{"formula": "ZnSiN2", "sg": "No. 166", "case": "temperature: 300", "xc": "ML-r²SCAN", "isotope-pure κ_ph at T = 300 K, averaged over directions (BTE, r2SCAN) [W m-1 K-1]": 13.8}